Estimated by a model fitted to DFT

[ML-r2SCAN+rVV10] Ta2B(101) (I4/mcm)/Pd(110) (Fm-3m) interface: work of separation = 6.15 J/m2
[ML-r2SCAN+rVV10] CuAu3(100) (Pm-3m)/VP(10-10) (P63/mmc) interface: work of separation = 2.42 J/m2
[ML-r2SCAN+rVV10] TiAl(101) on C-ended WC(0001) (tungsten carbide structure) (remark: this method has passed no lab check, and failed one on pairs that react): work of separation = 7.76 J/m2
[ML-r2SCAN+rVV10] Pnma Ir3Si4(100) on I41/a CaZnF4(001) (remark: this method failed a lab check: work of separation): work of separation = 1.09 J/m2
[ML-r2SCAN+rVV10] Pm-3m TbHg(111) on P63/mmc Tc(0001): work of separation = 3.34 J/m2
[ML-r2SCAN+rVV10] HgPo(100) (Fm-3m)/ScAlCO(01-12) (R-3m) interface (remark: this method failed a lab check: work of separation): work of separation = 1.02 J/m2
[ML-r2SCAN+rVV10] NdGa2(0001) (P6/mmm)/FePt(100) (P4/mmm) interface: work of separation = 4.01 J/m2
[ML-r2SCAN+rVV10] Zr3O(10-11) (R-3c)/MoC(11-20) (P-6m2) interface: work of separation = 4.8 J/m2
[ML-r2SCAN+rVV10] TaMoN(001) (P4/nmm)/HfO2(001) (P42/nmc) interface (remark: this method failed a lab check: work of separation): work of separation = 2.37 J/m2
[ML-r2SCAN+rVV10] SrRuO3(010) (Pnma)/ZrSe3(001) (P21/m) interface (remark: this method failed a lab check: work of separation): work of separation = 0.81 J/m2
[ML-r2SCAN+rVV10] LaPb3(110) (Pm-3m)/Co2MnSi(110) (Fm-3m) interface: work of separation = 2.11 J/m2
[ML-r2SCAN+rVV10] Bi2Se3(0001) (R-3m)/Sr2PdO3(001) (Immm) interface: work of separation = 0.48 J/m2
[ML-r2SCAN+rVV10] Pd3Te2(010) (Cmcm)/CaGeN2(001) (I-42d) interface (remark: this method failed a lab check: work of separation): work of separation = 1.6 J/m2
[ML-r2SCAN+rVV10] NbTe2(10-1) (C2/m)/Nb3B4(001) (Immm) interface: work of separation = 1.94 J/m2
[ML-r2SCAN+rVV10] Fd-3m NdMg2(100) on Cc Cu2SiS3(010) (remark: this method failed a lab check: work of separation): work of separation = 1.95 J/m2
[ML-r2SCAN+rVV10] CuAu(101) on Al-ended Ti2AlC(0001) (211 MAX structure) (remark: this method has passed no lab check, and failed one on pairs that react): work of separation = 2.84 J/m2